These calculated values have been blurred a little, so none is exact

approximate HSE06 predicts that a Cl_O substitution paired with substitutional nitrogen on the oxygen sublattice in m-ZrO2 (remark: the host may rearrange around Cl_O–N_O(+2)) has a transition level below conduction band (+3/+2) of 3.61 eV.
approximate HSE06 predicts that a vacancy left by a missing Zn atom immediately neighbouring a vacant O site in wurtzite ZnO (remark: at or just beyond a band edge in HSE06) has a 0/-2 transition level relative to the CBM (downward) of 0.22 eV.
approximate HSE06 predicts that N substituting for O next to N in place of one O atom in Si2N2O [Cmc21] has a transition level below conduction band (0/-2) of 3.19 eV.
approximate HSE06 gives the nearest-neighbour configuration of a single S atom replacing O and one Mg atom in place of a host Ga atom in beta-Ga2O3 [C2/m] a +3/+1 transition level relative to the CBM (downward) of 2.69 eV.
approximate HSE06 gives the B_Si-B_Si complex in 4H-SiC [P63mc] an energy of the -1/-2 transition below the conduction band bottom of 2.15 eV.